# Predictions of a model fitted to DFT for known or invented materials (not first-principles results)

[ML-r2SCAN] Co2C (space group Pnnm): mean linear CTE at room temperature = 9.4 10⁻⁶/K
[ML-r2SCAN, quasi-harmonic to first order] Ti4Mo3Cu (space group Pmmm, #47): r²SCAN orientation-averaged coefficient of linear thermal expansion at room temperature = 7.9 10⁻⁶/K